ML estimates (not first-principles results)

Task: estimate the ML-DD-RSH-CAM result for interstitial Y in YOF in P4/nmm (remark: further charges may be stable).
Answer: ε(0/−) − E_v 7.1 eV

Task: estimate the ML-DD-RSH-CAM result for a boron-on-germanium substitution in Ge(SeO3)2 in No. 14 (remark: further charges may be stable).
Answer: ε(0/−) − E_v 2.4 eV

Q: What does ML-r²SCAN with HSE06 band edges give for antisite iron on the nitrogen sublattice in ZnFe2GeN4 in No. 7 (remark: further charges may be stable)?
A: The ε(0/−) − E_v is 2.1 eV.

Q: What does ML-r²SCAN with HSE06 band edges give for a phosphorus-on-silicon substitution in SiS2 (silicon disulfide) in No. 14 (remark: further charges may be stable)?
A: The ε(0/−) − E_v is 2.6 eV.

Task: estimate the ML-r²SCAN with HSE06 band edges result for Nb on Al's site in NaSrBe2Ni6ScAl13O36 in Pm (remark: further charges may be stable).
Answer: ε(0/−) − E_v 2.4 eV

Task: estimate the ML-r²SCAN with HSE06 band edges result for a silicon-on-nitrogen substitution in C6H8N10S2Zn in No. 2 (remark: further charges may be stable).
Answer: ε(0/−) − E_v 2.6 eV

Q: What does ML-DD-RSH-CAM give for a tellurium vacancy in Cu2Al2TeS3 in No. 5 (remark: further charges may be stable)?
A: The ε(0/−) − E_v is 2.1 eV.

Task: estimate the ML-DFT-HSE06 result for S on Sc's site in Sc5P3S3 in Pmm2 (remark: further charges may be stable).
Answer: ε(0/−) − E_v 0.4 eV

Q: What does ML-r²SCAN with HSE06 band edges give for a lead-on-bismuth substitution in BiB3O6 (bismuth triborate) in No. 14 (remark: further charges may be stable)?
A: The ε(0/−) − E_v is 1.1 eV.

Task: estimate the ML-r²SCAN with HSE06 band edges result for a nitrogen-on-oxygen substitution in monoclinic indium niobate (remark: further charges may be stable).
Answer: ε(0/−) − E_v 2.1 eV

Task: estimate the ML-DFT-HSE06 result for a nitrogen-on-selenium substitution in Cu2GaAlSe4 in No. 121 (remark: further charges may be stable).
Answer: ε(0/−) − E_v 0.3 eV

Q: What does ML-r²SCAN with HSE06 band edges give for interstitial hydrogen in CuMg2GaS4 in No. 121 (remark: further charges may be stable)?
A: The ε(0/−) − E_v is 1.9 eV.

Q: What does ML-DFT-HSE06 give for a niobium-on-titanium substitution in Ga4TiO8 in No. 12 (remark: further charges may be stable)?
A: The ε(0/−) − E_v is 4.3 eV.

Task: estimate the ML-r²SCAN with HSE06 band edges result for a silicon-on-vanadium substitution in LaV3O9 in No. 11 (remark: further charges may be stable).
Answer: ε(0/−) − E_v 1.6 eV

Q: What does ML-r²SCAN with HSE06 band edges give for a carbon-on-oxygen substitution in Na2HgO2 in No. 139 (remark: further charges may be stable)?
A: The ε(0/−) − E_v is 2.8 eV.

Q: What does ML-r²SCAN with HSE06 band edges give for a nitrogen-on-selenium substitution in CdGa4As4Se in No. 160 (remark: further charges may be stable)?
A: The ε(0/−) − E_v is 0.0 eV.

Task: estimate the ML-r²SCAN with HSE06 band edges result for a tellurium-on-fluorine substitution in BaCa2(SiO3)2F2 in No. 4 (remark: further charges may be stable).
Answer: ε(0/−) − E_v 2.8 eV

Task: estimate the ML-r²SCAN with HSE06 band edges result for an aluminum-on-germanium substitution in ZnGeAsP in No. 9 (remark: further charges may be stable).
Answer: ε(0/−) − E_v 0.0 eV

Task: estimate the ML-r²SCAN+rVV10 with HSE06 band edges result for a beryllium-on-indium substitution in AgCd2InS4 in No. 121 (remark: further charges may be stable).
Answer: ε(0/−) − E_v 0.3 eV

Q: What does ML-DFT-HSE06 give for a nickel-on-aluminum substitution in InAl2P3 in No. 9 (remark: further charges may be stable)?
A: The ε(0/−) − E_v is 0.6 eV.

Q: What does ML-r²SCAN+rVV10 with HSE06 band edges give for antisite selenium on the aluminum sublattice in Al2Te2Se in No. 166 (remark: further charges may be stable)?
A: The ε(0/−) − E_v is 0.5 eV.

Q: What does ML-DFT-HSE06 give for Mg on La's site in LaOF in P4/nmm (remark: further charges may be stable)?
A: The ε(0/−) − E_v is 0.8 eV.

Task: estimate the ML-r²SCAN with HSE06 band edges result for an iron-on-aluminum substitution in ordered Ga0.5Al0.5P in No. 115 (remark: further charges may be stable).
Answer: ε(0/−) − E_v 1.2 eV

Q: What does ML-DD-RSH-CAM give for a silicon-on-magnesium substitution in Mg6Sn5P12 in No. 217 (remark: further charges may be stable)?
A: The ε(0/−) − E_v is 1.8 eV.